Approximate values from a learned model for materials that may not exist (not first-principles results).

Formula & Space group & Case & Method & Remark & Result \\
\hline
amorphous Al35H65 at 2.048 g/cm³ & - & - & ML-r2SCAN+rVV10 & a learned potential made the glass & Young's modulus 99 GPa \\
SrMg$_{3}$GeN$_{4}$ & Cm & - & ML-r²SCAN & - & hole mass 1.67 m_e \\
HoRh (110) (Pm$\bar{3}$m) contact to InGaAs$_{2}$ (100) (P$\bar{4}$m2) [zincblende (110)] & - & - & ML-r2SCAN+rVV10 with HSE06 band edges & this method failed a lab check; 4f levels left out & electron barrier -0.13 eV \\
CsGdBeTe$_{3}$ & Cmcm & - & ML-r2SCAN+rVV10 & - & mean lattice thermal conductivity with one isotope of each element at 300 K by the Boltzmann equation in r2SCAN 1.11 W/(m K) \\
BeTe (110) (F$\bar{4}$3m)/KZnF$_{3}$ (110) (Pm$\bar{3}$m) heterointerface & - & - & ML-r2SCAN+rVV10 with HSE06 band edges & - & valence offset (film less substrate) 4.36 eV \\
beta-silver aluminium oxide & - & at T = 300 K & ML-r²SCAN & - & isotopically pure lattice thermal conductivity 1.57 W/(m K) \\
Ba2CdGa2As4 & C2/c & - & ML-r2SCAN+rVV10 & - & hole mass 0.44 m_e \\
Mg$_{2}$Co$_{3}$Ga & P6$_{3}$/mmc & - & ML-r²SCAN & without LO-TO splitting & highest zone-center phonon 325 cm-1 \\
LiAlGe$_{2}$P$_{4}$ & Pc & - & ML-HSE06 & - & electronic permittivity 8.7 \\
Nb (111) (Im$\bar{3}$m)/NiO (100) (Fm$\bar{3}$m) interface & - & - & ML-r2SCAN+rVV10 & this method failed a lab check & work of separation 2.92 J/m² \\
Mg$_{2}$SnSe$_{4}$ & I$\bar{4}$ & substitutional Li impurity at the Mg site (Li$_{Mg}$) & ML-DD-RSH-CAM & further charges may be stable & transition level above valence band (0/-1) 0.81 eV \\
melt-quenched amorphous Zr-H (50 at.% H, balance Zr, 2.229 g/cm3) & - & - & ML-r2SCAN+rVV10 & a learned potential made the glass & Young's modulus 104 GPa \\
barium orthoplumbate & I4/mmm & temperature: 300 & ML-r2SCAN+rVV10 & - & mean lattice thermal conductivity with one isotope of each element at 300 K by the Boltzmann equation in r2SCAN 3.08 W/(m K) \\
NaAsO3NH3 & P63 & N on O's site & ML-r2SCAN with HSE06 band edges & further charges may be stable & transition level above valence band (0/-1) 2.37 eV \\
YCuW2O8 & P2/c & - & ML-r²SCAN & - & static dielectric constant 19.5 \\
Ca$_{2}$Cd$_{4}$Se$_{15}$Cl$_{6}$ & P$\bar{3}$m1 & - & ML-rev-vdW-DF2 & - & formation energy -0.76 eV/atom \\
Sc$_{4}$Ti$_{3}$Zr & C2/m & - & ML-r²SCAN & - & formation energy 0.10 eV/atom \\
Ti$_{6}$BIn$_{5}$ & Immm & - & ML-r²SCAN & - & formation energy -0.32 eV/atom \\
Mg$_{3}$Ta$_{2}$BeS$_{7}$ & C2 & (210) facet & ML-r²SCAN & - & surface energy 0.71 J/m2 \\
melt-quenched amorphous magnesium silicon strontium oxynitride (Si/(Mg+Si+Sr) = 0.33, Sr/(Mg+Si+Sr) = 0.16, N/(N+O) = 0.08) & - & - & ML-HSE06 & a learned potential made the glass & estimated gap with tail states 4.39 eV \\
H$_{2}$SiCO & P$\bar{6}$2m & missing O atom (v$_{O}$) & ML-r2SCAN with HSE06 band edges & further charges may be stable & transition level above valence band (0/-1) 5.54 eV \\
amorphous Na37Si32La31 oxide & - & - & ML-r2SCAN with HSE06's shift & a learned potential made the glass; this method failed a lab check & estimated Tauc gap 5.67 eV \\
Y$_{2}$O$_{2}$(SeO$_{4}$) & I$\bar{4}$2m & - & ML-HSE06 & - & estimated band gap 5.48 eV \\
Na$_{3}$Mg$_{2}$Al$_{3}$Cl$_{24}$ & P2$_{1}$/c & (110) facet, from the bulk band edges & ML-HSE06 & - & ionization potential 8.41 eV \\